Formula  Space group  Functional  Δn at 589 nm
Ca5P3  C2/m  ML-r2SCAN+rVV10 shifted to the HSE06 gap  0.3
K7Ga2H2C4O12F7  P-1  ML-r2SCAN shifted to the HSE06 gap  0.07
HfGeO4 (hafnium germanate)  I41md  ML-r2SCAN shifted to the HSE06 gap  0.08
K3Rb2Bi5C10O30  C2/c  ML-r2SCAN shifted to the HSE06 gap  0.10
TlYSnWO6  P21  ML-r2SCAN+U shifted to the HSE06 gap  0.15
Y2I3  C2/m  ML-r2SCAN+rVV10 shifted to the HSE06 gap  0.7
SnInBrCl4  C2/m  ML-r2SCAN+rVV10 shifted to the HSE06 gap  0.12
K7CaGd2Lu15O30  R32  ML-r2SCAN shifted to the HSE06 gap  0.015
C8H9LaO6  P-1  ML-r2SCAN+rVV10 shifted to the HSE06 gap  0.15
C11H8Cl4Br3ORe  P-1  ML-r2SCAN+rVV10 shifted to the HSE06 gap  0.5
Pb4As2S6ICl  Pmn21  ML-r2SCAN+rVV10 shifted to the HSE06 gap  0.20
Si11Bi3As  P21/c  ML-r2SCAN shifted to the HSE06 gap  0.4